Estimated by a model fitted to DFT

monoclinic Ni3Sn4(100) with a tetragonal Nb3B2(100) overlayer by ML-r2SCAN+rVV10 => ideal work of separation (W_sep) 3.97 J m⁻²
cubic YB6(110) with a cubic Ir(110) overlayer by ML-r2SCAN+rVV10 => ideal work of separation (W_sep) 4.33 J m⁻²